Machine-learning estimates, not calculations

[ML-predicted HSE06] monoclinic gallia, Ca-for-Ga substitution complexed with an Ag-for-Ga substitution (remark: shallow levels aren't counted): transition level above valence band (-1/-2) = 1.98 eV
[ML-estimated HSE06] aluminum nitride, P-for-Al substitution complexed with an I-for-N substitution (remark: shallow levels aren't counted): transition level above valence band (+2/0) = 3.66 eV